Neural-network predictions (not simulated directly).

With ML-RPBE, we obtain for Sb₂S₇ (1 0 2) [P2₁/c, #14] an adsorption energy of Cl by RPBE of 0.33 eV. Calculations on Tb on a ZnO (0001) substrate with ML-r2SCAN with HSE06 band edges (remark: this method failed a lab check; 4f levels left out) yield an electron barrier of 0.09 eV. Calculations on the (20-1) surface of KMgAsSe3 [P21/m] with ML-r2SCAN+rVV10 yield an ionization potential of 4.26 eV. Calculations on the (10-10) surface of ZrCu3B2 [P6/mmm] with ML-RPBE yield an adsorption energy of O by RPBE of -2.27 eV. With ML-r2SCAN+U, we obtain for Mn3V2Si3O12 [C2] (remark: without LO-TO splitting) a highest zone-center phonon frequency of 1001 cm⁻¹. With ML-r²SCAN, we obtain for Au₂PtIn₈ [Pba2, #32] (remark: without LO-TO splitting) a highest zone-center phonon frequency of 166 cm⁻¹. Calculations on beryllium selenate [I-4, #82] (T = 300 K) with ML-r²SCAN yield an isotopically pure lattice thermal conductivity of 16.2 W/(m K). With an ML model of a dielectric-dependent hybrid + spin-orbit coupling, we obtain for the SrₓCa₁₋ₓSnO₃ (x = 0.5)/Y₀.₅Bi₀.₅Al₀.₂₅Sc₀.₇₅O₃ heterojunction on a (001) LaInO₃ substrate (remark: this method failed a lab check) a hole barrier from the first layer into the second of -1.44 eV. Calculations on a Pt₃Bi gate electrode on amorphous ZrO₂ with ML-r²SCAN (remark: a learned potential made the glass; this method failed a lab check) yield an effective work function of 4.58 eV. Calculations on Ti3MoNi [R3m] with ML-r²SCAN yield a shear modulus of 61 GPa. Calculations on TlIn₃Se₅ (1 0 0) [C2/m, #12] (from the bulk band edges) with ML-HSE06 yield an ionization potential of 6.23 eV. With ML-r²SCAN, we obtain for Mg5SnMo4O18 [C2] an electronic permittivity by r2SCAN of 4.45. With ML-HSE06 with spin-orbit coupling where it matters, averaged at 300 K, over all directions, we obtain for Mg2Cd5Se7 [P-4m2] a mean hole mass in HSE06 of 0.91 mₑ. Calculations on Mg₃Pd₁₂Cu [P4/mmm, #123] with ML-PBEsol yield a formation energy of -0.33 eV per atom. With ML-r²SCAN, we obtain for LaPt₃Zn₂ [P6/mmm, #191] a shear modulus of 71 GPa. With ML-DD-RSH-CAM, we obtain for a N-for-Te substitution (N(Te)) in Li₈ThTe₆ [R-3, #148] (remark: further charges may be stable) a transition level above valence band (+1/0) of 0.47 eV.